Calculated results with some random noise added

zinc-blende ZnTe, complex of aluminum on the zinc site and a tellurium vacancy by approximate HSE06 (remark: the host may rearrange around Al_Zn–v_Te(0); Al_Zn–v_Te can rearrange into a lower defect; v_Te can rearrange into a lower defect) => neutral complex dissociation energy 0.67 eV
silicon, Bi at a site normally held by Si next to the Te-on-Si substitution by approximate HSE06 => equilibrium binding energy at mid-gap 0.21 eV